Estimates, from a fitted model

For each compound: ML-estimated band gap E_g [eV]; ML-estimated atomic volume [Å³]
Cu0.665Ga0.635In0.3384Pr0.0216S2, 2.0 20
As0.08Sb1.92Te3, 0.30 32
PtNa2N4O8F2, 2.7 13.5
Ca2V2Ir2O11, 0.77 12.5
cesium titanium tin iodide Cs2Ti0.1Sn0.9I6, 1.1 44
Cs0.97Pb0.03GeCl3, 3.3 32
copper indium aluminum selenide CuIn0.81Al0.19Se2, 1.2 24
silver rhodium selenide AgRhSe2, 0.52 19.8
Fe2GeTe3, 0.34 22
Ba4Te3Se, 3.1 40
sodium lutetium silver telluride NaLu2Ag3Te5, 1.2 28
Pnma GeS0.3Se0.7, 1.3 22
La0.024Y0.006Ba0.194Sr0.776SnO3, 4.2 13.4
Ag0.01Cu0.49GePb1.75S4, 1.5 24
Hg3CuAs6C6S6Cl2, 1.9 23
Er0.4Yb0.6VO4, 3.6 13.1
AgSrSbS3, 1.9 24
Na3TmSi2O7, 5.9 13.2
zinc copper tungsten oxide Zn0.2Cu0.8WO4, 2.5 11.4
cesium silver rhodium oxide Cs0.1Ag0.9RhO2, 1.6 12.9
Hg0.89Zn0.11S, 1.3 24
MnCd1.79Se1.2S1.8, 2.0 24
LiBrC4N4, 5.1 15.9
Sr8.007Ge2.043Bi7.1541Sb0.7949Se24, 0.74 28